# Learned estimates of DFT results for real and hypothetical materials

BiAgO2 in C2/m, no. 12, (010) facet by ML-r²SCAN → isotropic surface stress f (tensile positive) 0.2 N/m
CrNi6Pt3Rh7 in C2/m, no. 12, (001) facet by ML-r²SCAN → isotropic surface stress f (tensile positive) 2.0 N/m
NaScS2 in R-3m, no. 166, (10-11) facet by ML-r2SCAN+rVV10 → isotropic surface stress f (tensile positive) 0.2 N/m
CaPb5 in P6/mmm, no. 191, (10-11) facet by ML-r²SCAN → isotropic surface stress f (tensile positive) 0.6 N/m
VCrBC in Cmcm, no. 63, (131) facet by ML-r²SCAN → isotropic surface stress f (tensile positive) 3.3 N/m
In2TlP3 in I-4m2, no. 119, (100) facet by ML-r²SCAN → isotropic surface stress f (tensile positive) 0.4 N/m
NiCu in P4/mmm, (100) surface by ML-r²SCAN → isotropic surface stress f (tensile positive) 1.7 N/m
NbAg in I41/amd, (112) surface by ML-r²SCAN → isotropic surface stress f (tensile positive) 1.8 N/m
LiSbF4 in P213, no. 198, (210) facet by ML-r²SCAN → isotropic surface stress f (tensile positive) 0.1 N/m
LiInSe2 in I-42d, no. 122, (110) facet by ML-r²SCAN → isotropic surface stress f (tensile positive) 0.1 N/m
FePd3 in Pmmn, no. 59, (110) facet by ML-r²SCAN → isotropic surface stress f (tensile positive) 1.5 N/m
Ag3S4 in P21/c, no. 14, (11-1) facet by ML-r²SCAN → isotropic surface stress f (tensile positive) 0.2 N/m
Ti3Pd4Tl2Sb2 in I-42m, (100) surface by ML-r²SCAN → isotropic surface stress f (tensile positive) 1.4 N/m
MoNi3 in P63/mmc, no. 194, (11-24) facet by ML-r²SCAN → isotropic surface stress f (tensile positive) 2.8 N/m
TbP in Fm-3m, no. 225, (100) facet by ML-r²SCAN → isotropic surface stress f (tensile positive) 1.4 N/m
TbTaO4 in C2/c, (11-1) surface by ML-r²SCAN → isotropic surface stress f (tensile positive) 1.3 N/m
Nb2SbO6 in C2/c, no. 15, (110) facet by ML-r²SCAN → isotropic surface stress f (tensile positive) 0.0 N/m
Y3PtSi2 in Pnma, (103) surface by ML-r²SCAN → isotropic surface stress f (tensile positive) 0.7 N/m
Pt6Pd in Cmcm, (010) surface by ML-r²SCAN → isotropic surface stress f (tensile positive) 3.2 N/m
La2AgAuSb2 in P-6m2, (11-24) surface by ML-r2SCAN+rVV10 → isotropic surface stress f (tensile positive) 0.7 N/m
HfSc5N6 in C2/m, (131) surface by ML-r²SCAN → isotropic surface stress f (tensile positive) 3.1 N/m
La2YPt in Pnma, no. 62, (001) facet by ML-r²SCAN → isotropic surface stress f (tensile positive) 0.5 N/m
Y10Ta2GeSbS16 in P-3m1, no. 164, (10-10) facet by ML-r²SCAN → isotropic surface stress f (tensile positive) 0.2 N/m
Cd7Hg4Se8S3 in P21, no. 4, (001) facet by ML-r2SCAN+rVV10 → isotropic surface stress f (tensile positive) 0.1 N/m